ML estimates (not calculations):

With ML-r²SCAN, we obtain for the MoTeO6(121) surface (Imma, #74) an ionization energy of 7.8 eV. Calculations on the Cu3Mg2Cs2F12(100) surface (P213, #198) with ML-r²SCAN yield an ionization energy of 6.1 eV. Calculations on the (0001) surface of YHBr2 (P63/mmc) with ML-r²SCAN+rVV10 yield an ionization energy of 7.1 eV. With ML-r²SCAN, we obtain for the LuO4N(160) surface (Aem2, #39) an ionization energy of 7.6 eV. With ML-r²SCAN+rVV10, we obtain for the (10-14) surface of MgCdSe2 (R-3m) an ionization energy of 5.3 eV. With ML-r²SCAN, we obtain for the Pt2Sn3SrO8(100) surface (P41212, #92) an ionization energy of 4.5 eV. Calculations on the (0001) surface of Sb2S3 (R-3m) with ML-r²SCAN+D4 yield an ionization energy of 5.9 eV. With ML-r²SCAN+U, we obtain for the SnFeZnO4(103) surface (Imma, #74) an ionization energy of 4.5 eV.